ML-r2SCAN gives Zr8MnCu2 in C2/m a largest local spin moment inside an integration sphere of 3.18 μB.
ML-r2SCAN+U gives NiCoP$_2$O$_7$ (cobalt nickel pyrophosphate) in P1 a largest local spin moment inside an integration sphere of 2.56 μB.
ML-r2SCAN+U gives Mg$_4$Cu$_2$TeWO$_{12}$ in P-6 a largest local spin moment inside an integration sphere of 0.75 μB.
ML-r2SCAN predicts that Cu$_2$ZnMg$_3$Ba$_3$Se$_9$ in P2$_1$/m has a largest local spin moment inside an integration sphere of 0.36 μB.
ML-r2SCAN gives Ni$_{21}$Ga$_8$Zn$_7$Mg$_{12}$ in R3m a largest local spin moment inside an integration sphere of 0.35 μB.
ML-r2SCAN predicts that Ni$_4$MnCa$_2$As$_3$ in P-4m2 has a largest local spin moment inside an integration sphere of 3.77 μB.
ML-r2SCAN gives FeMg$_2$Ca in Pnma a largest local spin moment inside an integration sphere of 2.73 μB.
ML-r2SCAN+U predicts that CeCrTeO6 in P-31c has a largest local spin moment inside an integration sphere of 2.46 μB.